Calculated results with some random noise added

approximate HSE06 gives the B_{C}–B_{C} center in 4H-silicon carbide [P6₃mc] an association energy (positive means attraction) for B_{C} (q = -1) + B_{C} (q = -1) ⇌ (B_{C}-B_{C}) (q = -2) of -0.72 eV.

approximate HSE06 predicts that Al on Si's site next to In on Si's site in diamond cubic Si [Fd-3m] has an association energy (positive means attraction) for Al_{Si} (q = -1) + In_{Si} (q = 0) + h⁺ ⇌ (Al_{Si}-In_{Si}) (q = 0) of 0.92 eV.

approximate HSE06 gives the Hᵢ–N_{O} center in theta-alumina [C2/m] a (2+/0) CTL below the CBM of 6.01 eV.

approximate HSE06 gives the S_{O}–Ca_{Hf} center in monoclinic hafnium oxide [P2₁/c] (remark: the host may rearrange around Ca_Hf–S_O(+6); Ca_Hf–S_O(+6) may not be converged; Ca_Hf–S_O(+4) may not be converged) a (6+/4+) CTL above the VBM of 0.44 eV.

approximate HSE06 predicts that the Ca_{Ga}–Be_{Ga} center in alpha-gallium nitride (remark: the host may rearrange around Be_Ga–Ca_Ga(+1)) has a (+/0) CTL above the VBM of 0.29 eV.

approximate HSE06 predicts that the Y_{Zr}–N_{O} center in baddeleyite (zirconia) has an association energy (positive means attraction) for N_{O} (q = +2) + Y_{Zr} (q = -1) ⇌ (N_{O}-Y_{Zr}) (q = +1) of 1.31 eV.

approximate HSE06 gives the Sc_{Al}–Mg_{Al} center in 2H-aluminum nitride an association energy (positive means attraction) for E_F at midgap of 0.37 eV.

approximate HSE06 predicts that vacancy-assisted diffusion of substitutional Zn on B sites in boron arsenide [F-43m] (zinc-blende, q=-4) (remark: The guest and the vacancy have formal charges of one sign, so they may repel, and be kept together only by the definition; In r2SCAN a form with the empty site further from the guest, or the host further rearranged, lies up to 0.2 eV below the lowest compact form; The r2SCAN search in 216 sites also met a path whose top is at only about 3.1 eV) has an energy barrier for three-dimensional migration of 4.36 eV.

approximate HSE06 predicts that the Sr_{Hf}–Al_{Hf} center in ordered Hf₀.₅Zr₀.₅O₂ [Pc] (ordered arrangement of the alloy atoms) (remark: the host may rearrange around Al_Hf–Sr_Hf(0)) has an association energy (positive means attraction) for Al_{Hf} (q = 0) + Sr_{Hf} (q = 0) ⇌ (Al_{Hf}-Sr_{Hf}) (q = 0) of 0.62 eV.

approximate HSE06 predicts that B on Si's site next to Zr on Si's site in alpha-quartz SiO2 [P3221] (remark: the host may rearrange around B_Si–Zr_Si(+1)) has a (+/0) CTL above the VBM of 0.41 eV.

approximate HSE06 predicts that the V_{W}–Ta_{W} center in tungstenite (tungsten disulfide) [P6₃/mmc] has a (−/2−) CTL above the VBM of 1.17 eV.

approximate HSE06 predicts that a vacancy of Be next to a vacancy of O in wurtzite BeO [P63mc] has a (0/−) CTL above the VBM of 4.98 eV.